Machine-learning estimates, not calculations

estimated HSE06 predicts that Ga on O's site next to Li on Si's site in alpha-quartz SiO2 (remark: shallow levels aren't counted) has a ε(+2/+1) referenced to the valence band edge of 2.29 eV.
surrogate HSE06 gives Ga on Si's site next to Ge on C's site in 4H-SiC in P63mc an energy gain upon Ga_Si(-1) + Ge_C(+1) → Ga_Si–Ge_C(0) of 0.79 eV.